Predictions of a model fitted to DFT for materials that may not exist (not simulated directly)

AgSe₂Cl (C2/m, No. 12) was studied in ML-r²SCAN+rVV10 shifted to the HSE06 gap, where its direct-transition absorption onset at α = 10 × 10⁴ cm⁻¹ equals 1.43 eV.
Within ML-r²SCAN+rVV10 shifted to the HSE06 gap, ordered Cs₀.₂₅Na₀.₇₅Br (Fddd, No. 70) is found to have a direct-transition absorption onset at α = 10 × 10⁴ cm⁻¹ of 6.23 eV.
Within ML-r²SCAN+U shifted to the HSE06 gap, SrNiIrO₅ (P-1, No. 2) is found to have a direct-transition absorption onset at α = 10 × 10⁴ cm⁻¹ of 1.77 eV.
C₁₀H₁₂F₆ClO₂P (P-1, No. 2) was studied in ML-r²SCAN+rVV10 shifted to the HSE06 gap, where its direct-transition absorption onset at α = 10 × 10⁴ cm⁻¹ equals 5.25 eV.
Ga₂P₂HCl (Pmn2₁, No. 31) was studied in ML-r²SCAN+rVV10 shifted to the HSE06 gap, where its direct-transition absorption onset at α = 10 × 10⁴ cm⁻¹ equals 3.69 eV.
RbLiCeO₃ (Cmcm, No. 63) was studied in ML-r²SCAN shifted to the HSE06 gap, where its direct-transition absorption onset at α = 10 × 10⁴ cm⁻¹ equals 4.62 eV.
ZnIn₂Se₂S₂ (C2, No. 5) was studied in ML-r²SCAN+rVV10 shifted to the HSE06 gap, where its direct-transition absorption onset at α = 10 × 10⁴ cm⁻¹ equals 3.24 eV.
Rb₃HAs₂O₇ (C222₁, No. 20) was studied in ML-r²SCAN shifted to the HSE06 gap, where its direct-transition absorption onset at α = 10 × 10⁴ cm⁻¹ equals 6.81 eV.
Within ML-r²SCAN+U+rVV10 shifted to the HSE06 gap, Rb₂MoBr₂F₄ (I4/mmm, No. 139) is found to have a direct-transition absorption onset at α = 10 × 10⁴ cm⁻¹ of 4.86 eV.
Within ML-r²SCAN shifted to the HSE06 gap, Tl4UO2(PO4)2 (P42/nmc) is found to have a direct-transition absorption onset at α = 10 × 10⁴ cm⁻¹ of 4.32 eV.
Within ML-r²SCAN+rVV10 shifted to the HSE06 gap, ScOCl (Pmmn, No. 59) is found to have a direct-transition absorption onset at α = 10 × 10⁴ cm⁻¹ of 6.41 eV.
Within ML-r²SCAN+rVV10 shifted to the HSE06 gap, Y6GaSi2HF18 (P-1) is found to have a direct-transition absorption onset at α = 10 × 10⁴ cm⁻¹ of 3.68 eV.
Within ML-r²SCAN+rVV10 shifted to the HSE06 gap, CdBr₂ (P-3m1, No. 164) is found to have a direct-transition absorption onset at α = 10 × 10⁴ cm⁻¹ of 4.97 eV.
Na₄ThTeH₂I₆ (P-1, No. 2) was studied in ML-r²SCAN+rVV10 shifted to the HSE06 gap, where its direct-transition absorption onset at α = 10 × 10⁴ cm⁻¹ equals 3.71 eV.
Within ML-r²SCAN shifted to the HSE06 gap, Ba₂HfGaAg₃S₇ (C2/m, No. 12) is found to have a direct-transition absorption onset at α = 10 × 10⁴ cm⁻¹ of 3.08 eV.
Ca₁₁W₂N₁₀ (Cm, No. 8) was studied in ML-r²SCAN shifted to the HSE06 gap, where its direct-transition absorption onset at α = 10 × 10⁴ cm⁻¹ equals 1.54 eV.